- Pd$_3$Ni$_2$Cu$_5$Zn$_8$ (Pmmn): ML-r²SCAN ε$_2$^inter(2 eV) 10